Rough figures, taken from calculations and perturbed at random.

Approximate HSE | P on Si's site next to interstitial O in α-quartz SiO2 (P3221) | binding energy (positive if they attract) (P_Si(+1) + O_i(0) → P_Si–O_i(+1)) | -0.3 eV
The approximate PBE0 prediction for the binding energy (positive if they attract) (Ge_Al(-1) + Ge_Al(+1) → Ge_Al–Ge_Al(0)) of substitutional Ge on the Al site next to substitutional Ge on the Al site in α-Al₂O₃ (R-3c, rhombohedral) is 0.41 eV.
When Sr on Zr's site next to interstitial F in monoclinic ZrO2 (P21/c) (remark: Sr_Zr–F_i(0) can rearrange into a lower defect; the host may rearrange around Sr_Zr–F_i(0); Sr_Zr–F_i can rearrange into a lower defect; the host may rearrange around Sr_Zr(0); the host may rearrange around F_i(0); F_i can rearrange into a lower defect) is treated with approximate HSE, the binding energy (positive if they attract) (Sr_Zr(0) + F_i(0) → Sr_Zr–F_i(0)) is about 1.75 eV.
The approximate r²SCAN number for the binding energy (positive if they attract) (Al_Zr(0) + Ge_Zr(0) → Al_Zr–Ge_Zr(0)) of substitutional Al on the Zr site next to substitutional Ge on the Zr site in m-ZrO₂ is 0.3 eV.
Here the binding energy (positive if they attract) (C_O(+6) + Ga_Al(0) → C_O–Ga_Al(+6)) for substitutional C on the O site next to substitutional Ga on the Al site in corundum (Al₂O₃) (remark: C_O–Ga_Al(+6) may not be converged; C_O(+6) may not be converged) is given by approximate PBE0 as 0.18 eV.
With approximate HSE, the binding energy (positive if they attract) (S_O(+8) + Sn_Hf(0) → S_O–Sn_Hf(+8)) for substitutional S on the O site next to substitutional Sn on the Hf site in monoclinic HfO₂ (P2₁/c, monoclinic) (remark: S_O–Sn_Hf(+8) has rearranged away from the named sites; the host may rearrange around S_O–Sn_Hf(+8); S_O–Sn_Hf(+8) may not be converged; S_O(+8) may not be converged; a level of S_O–Sn_Hf may be missing) is about -0.29 eV.
The predicted binding energy (positive if they attract) (N_O(0) + N_O(+1) → N_O–N_O(+1)) for N on O's site next to N on O's site in cubic Y2O3 (Ia-3), using approximate PBE0, is 3.13 eV.
For the binding energy (positive if they attract) (Fermi level at the host's own trapped hole's level) of substitutional Ge on the Zr site next to substitutional Mg on the Zr site in monoclinic ZrO₂ (remark: the host may rearrange around Ge_Zr–Mg_Zr(0); the host may rearrange around Mg_Zr(+2)), approximate HSE yields about -0.1 eV.
At the approximate HSE level, the binding energy (positive if they attract) (Be_Ga(-1) + N_O(-1) → Be_Ga–N_O(-2)) for substitutional Be on the Ga site next to substitutional N on the O site in beta-Ga₂O₃ (C2/m, monoclinic) is about -1.38 eV.
In approximate r²SCAN, the binding energy (positive if they attract) (Au_Si(-1) + P_Si(+1) → Au_Si–P_Si(0)) associated with substitutional Au next to substitutional P in Si-I is 1.3 eV.
As for substitutional B next to substitutional Mg in diamond (C), the binding energy (positive if they attract) (B_C(-1) + Mg_C(+1) + h⁺ → B_C–Mg_C(+1)) with approximate HSE comes out at about 3.22 eV.
For substitutional Li on the Zn site next to a vacancy on the Zn sublattice in InGaZnO₄ (P2/m, monoclinic, ordered alloy structure), the binding energy (positive if they attract) (Li_Zn(-1) + v_Zn(-1) → Li_Zn–v_Zn(-2)) expected from approximate HSE is about 0.10 eV.
Based on approximate HSE, the binding energy (positive if they attract) (Fermi level at the valence band's top) for substitutional Mg on the In site next to a vacancy on the P sublattice in zinc-blende InP (F-43m, cubic) is estimated at 1.06 eV.
